ML estimates.

Task: estimate the ML-r2SCAN+rVV10 result for a Cu (111) coating on caesium chloride-structured RuSi (110) (remark: this method failed a lab check).
Answer: reversible work per unit area to separate the interface into two free surfaces 3.3 J/m²

Task: estimate the ML-r2SCAN+rVV10 result for a Ba (110) coating on B-type pentoxide-structured Ta$_{2}$O$_{5}$ (110) (remark: this method failed a lab check).
Answer: reversible work per unit area to separate the interface into two free surfaces 1.9 J/m²

Task: estimate the ML-r2SCAN+rVV10 result for a Rh (111) coating on Ti-terminated 211 MAX-structured Ti$_{2}$AlN (0001) (remark: this method failed a lab check).
Answer: reversible work per unit area to separate the interface into two free surfaces 6.4 J/m²

Q: What does ML-r2SCAN+rVV10 give for a Sb (0001) coating on scheelite-structured LiYF$_{4}$ (112) (remark: this method failed a lab check)?
A: The reversible work per unit area to separate the interface into two free surfaces is 0.2 J/m².

Q: What does ML-r2SCAN+rVV10 give for a Ni (111) coating on Mo-terminated cubic perovskite-structured SrMoO$_{3}$ (001) (remark: this method failed a lab check)?
A: The reversible work per unit area to separate the interface into two free surfaces is 2.4 J/m².

Q: What does ML-r2SCAN+rVV10 give for Cu3Au(111) on Al-ended LiAlO2(101) (γ-LiAlO2 structure) (remark: this method failed a lab check)?
A: The reversible work per unit area to separate the interface into two free surfaces is 1.2 J/m².

Q: What does ML-r2SCAN+rVV10 give for a Na (110) coating on spinel-structured MgGa$_{2}$O$_{4}$ (001) (remark: this method failed a lab check)?
A: The reversible work per unit area to separate the interface into two free surfaces is 0.6 J/m².

Task: estimate the ML-r2SCAN+rVV10 result for an Y (0001) coating on rock salt-structured NaF (001) (remark: this method failed a lab check).
Answer: reversible work per unit area to separate the interface into two free surfaces 0.5 J/m²

Q: What does ML-r2SCAN+rVV10 give for a Rh (111) coating on Mo-terminated tungsten carbide-structured MoC (0001) (remark: this method failed a lab check)?
A: The reversible work per unit area to separate the interface into two free surfaces is 5.7 J/m².

Q: What does ML-r2SCAN+rVV10 give for a Mo (110) coating on Ti-terminated aluminium diboride-structured TiB$_{2}$ (0001) (remark: this method failed a lab check)?
A: The reversible work per unit area to separate the interface into two free surfaces is 5.5 J/m².

Task: estimate the ML-r2SCAN+rVV10 result for a Cr (110) coating on Ta-terminated aluminium diboride-structured TaB$_{2}$ (0001) (remark: this method failed a lab check).
Answer: reversible work per unit area to separate the interface into two free surfaces 5.0 J/m²

Q: What does ML-r2SCAN+rVV10 give for a Ni (111) coating on Mo-terminated rhombohedral MoB2-structured MoB$_{2}$ (0001) (remark: this method failed a lab check)?
A: The reversible work per unit area to separate the interface into two free surfaces is 5.1 J/m².

Task: estimate the ML-r2SCAN+rVV10 result for an Au (001) coating on FeB-structured TiB (210) (remark: this method failed a lab check).
Answer: reversible work per unit area to separate the interface into two free surfaces 3.3 J/m²

Q: What does ML-r2SCAN+rVV10 give for a Sn (100) coating on Ca-terminated orthorhombic perovskite-structured CaTiO$_{3}$ (010) (remark: this method failed a lab check)?
A: The reversible work per unit area to separate the interface into two free surfaces is 0.6 J/m².

Task: estimate the ML-r2SCAN+rVV10 result for a Pt (001) coating on molybdenum disilicide-structured MoSi$_{2}$ (001) (remark: this method failed a lab check).
Answer: reversible work per unit area to separate the interface into two free surfaces 5.1 J/m²

Task: estimate the ML-r2SCAN+rVV10 result for a Pb (001) coating on Sn-terminated orthorhombic perovskite-structured SrSnO$_{3}$ (010) (remark: this method failed a lab check).
Answer: reversible work per unit area to separate the interface into two free surfaces 0.8 J/m²

Q: What does ML-r2SCAN+rVV10 give for Pd(001) on Al-ended AlB2(10−14) (aluminium diboride structure) (remark: this method failed a lab check)?
A: The reversible work per unit area to separate the interface into two free surfaces is 4.1 J/m².

Q: What does ML-r2SCAN+rVV10 give for CoAl(110) on TiAl-ended Ti3AlC(001) (antiperovskite structure) (remark: this method failed a lab check)?
A: The reversible work per unit area to separate the interface into two free surfaces is 3.3 J/m².

Q: What does ML-r2SCAN+rVV10 give for Au(111) on Al-ended V2AlC(0001) (211 MAX structure) (remark: this method failed a lab check)?
A: The reversible work per unit area to separate the interface into two free surfaces is 3.1 J/m².

Task: estimate the ML-r2SCAN+rVV10 result for Ca(111) on BaO-ended BaSnO3(001) (cubic perovskite structure) (remark: this method failed a lab check).
Answer: reversible work per unit area to separate the interface into two free surfaces 1.1 J/m²

Q: What does ML-r2SCAN+rVV10 give for a Co (0001) coating on Al-terminated 211 MAX-structured V$_{2}$AlC (0001) (remark: this method failed a lab check)?
A: The reversible work per unit area to separate the interface into two free surfaces is 4.1 J/m².

Task: estimate the ML-r2SCAN+rVV10 result for Au(111) on SrO-ended SrTiO3(001) (cubic perovskite structure) (remark: this method failed a lab check).
Answer: reversible work per unit area to separate the interface into two free surfaces 0.8 J/m²

Q: What does ML-r2SCAN+rVV10 give for Sb(0001) on TiSi-ended Ti5Si3(0001) (Mn5Si3 structure) (remark: this method failed a lab check)?
A: The reversible work per unit area to separate the interface into two free surfaces is 1.4 J/m².

Q: What does ML-r2SCAN+rVV10 give for Li(110) on Al-ended LiAlO2(101) (γ-LiAlO2 structure) (remark: this method failed a lab check)?
A: The reversible work per unit area to separate the interface into two free surfaces is 1.8 J/m².

Task: estimate the ML-r2SCAN+rVV10 result for a W (110) coating on rutile-structured ZnF$_{2}$ (100) (remark: this method failed a lab check).
Answer: reversible work per unit area to separate the interface into two free surfaces 1.6 J/m²

Task: estimate the ML-r2SCAN+rVV10 result for a Tl (0001) coating on WSi-terminated W5Si3-structured W$_{5}$Si$_{3}$ (110) (remark: this method failed a lab check).
Answer: reversible work per unit area to separate the interface into two free surfaces 1.9 J/m²

Task: estimate the ML-r2SCAN+rVV10 result for a Mo (110) coating on wolframite-structured InTaO$_{4}$ (010) (remark: this method failed a lab check).
Answer: reversible work per unit area to separate the interface into two free surfaces 2.2 J/m²

Task: estimate the ML-r2SCAN+rVV10 result for a Pb (001) coating on rhombohedral perovskite-structured LaAlO$_{3}$ (10$\bar{1}$4) (remark: this method failed a lab check).
Answer: reversible work per unit area to separate the interface into two free surfaces 0.5 J/m²

Q: What does ML-r2SCAN+rVV10 give for Ru(0001) on Al-ended Ti3AlC2(0001) (312 MAX structure) (remark: this method failed a lab check)?
A: The reversible work per unit area to separate the interface into two free surfaces is 4.6 J/m².

Q: What does ML-r2SCAN+rVV10 give for Mo(110) on IrSi(011) (MnP structure) (remark: this method failed a lab check)?
A: The reversible work per unit area to separate the interface into two free surfaces is 4.4 J/m².

Q: What does ML-r2SCAN+rVV10 give for an Ir (111) coating on rock salt-structured BaO (001) (remark: this method failed a lab check)?
A: The reversible work per unit area to separate the interface into two free surfaces is 1.0 J/m².

Q: What does ML-r2SCAN+rVV10 give for a Ga (010) coating on niobium monoxide-structured NbO (110) (remark: this method failed a lab check)?
A: The reversible work per unit area to separate the interface into two free surfaces is 2.5 J/m².